Rough figures, taken from calculations and perturbed at random

Task: estimate the approximate HSE06 hybrid DFT result for an As–H defect pair (As_N–H_i) in gallium(III) nitride (GaN).
Answer: trap depth Ec − Et (1+/1-) 0.44 eV

Q: What does approximate HSE06 hybrid DFT give for a Ga–Mg defect pair (Ga_As–Mg_Ga) in gallium(III) arsenide (GaAs)?
A: The trap depth Ec − Et (1-/2-) is -0.2 eV.

Task: estimate the approximate HSE06 hybrid DFT result for a Ca–Lu defect pair (Ca_Hf–Lu_Hf) in baddeleyite-type hafnium dioxide (remark: the host may rearrange around Ca_Hf–Lu_Hf(+2); the host may rearrange around Ca_Hf–Lu_Hf(+1)).
Answer: trap depth Ec − Et (2+/1+) 5.22 eV

Q: What does approximate HSE06 hybrid DFT give for a Bi–Pt defect pair (Bi_Si–Pt_Si) in silicon (Si) (remark: Bi_Si–Pt_Si(-1) has rearranged away from the named sites)?
A: The trap depth Ec − Et (0/1-) is -0.38 eV.

Q: What does approximate HSE06 hybrid DFT give for a N–O defect pair (N_S–O_S) in 2H-molybdenum(IV) sulfide [P6_3/mmc] (remark: N_S–O_S(0) has its parts in two layers)?
A: The trap depth Ec − Et (0/1-) is 1.25 eV.

Task: estimate the approximate HSE06 hybrid DFT result for O on S's site next to Re on W's site in 2H-WS2 [P63/mmc].
Answer: trap depth Ec − Et (1+/0) 0.45 eV

Q: What does approximate HSE06 hybrid DFT give for a C–Y defect pair (C_Al–Y_Al) in alpha-aluminium oxide [R-3c]?
A: The trap depth Ec − Et (2+/1+) is 7.18 eV.

Task: estimate the approximate HSE06 hybrid DFT result for a Cl–vacancy defect pair (Cl_C–V_C) in 4H-silicon carbide (remark: Cl_C–v_C(+1) has rearranged away from the named sites; Cl_C–v_C(0) has rearranged away from the named sites).
Answer: trap depth Ec − Et (1+/0) 0.57 eV

Q: What does approximate HSE06 hybrid DFT give for La on Zr's site next to a vacancy of O in ZrSiO4 [I41/amd]?
A: The trap depth Ec − Et (1+/1-) is 2.57 eV.